# Output of a DFT surrogate for possibly hypothetical materials (not simulated directly)

Crystal & Symmetry & Theory & Interband ε2 (0.5 eV) \\
\hline
Nd3TlC & Pm-3m & ML-r2SCAN meta-GGA & 27 \\
InCoTi2 & P4/mmm & ML-r2SCAN meta-GGA & 42 \\
GaCuNi2 & Pmmn & ML-r2SCAN meta-GGA & 37 \\
Ca6Al2As & Immm & ML-r2SCAN meta-GGA & 29 \\
Ca3Bi & Pm-3m & ML-r2SCAN meta-GGA & 9 \\
SnAgY & P6_3mc & ML-r2SCAN meta-GGA & 3.6 \\
IrSc2 & Cmcm & ML-r2SCAN+rVV10 & 45 \\
Ni9GaGe2 & P4/mmm & ML-r2SCAN meta-GGA & 36 \\
Al8Fe6Co4Ni2Au5 & Cmcm & ML-r2SCAN meta-GGA & 73 \\
Nb3PSe3 & P6_3/m & ML-r2SCAN meta-GGA & 35 \\
InRh5Zr2 & Pbam & ML-r2SCAN meta-GGA & 52 \\
CuAlScLuGe4 & C2/m & ML-r2SCAN meta-GGA & 58 \\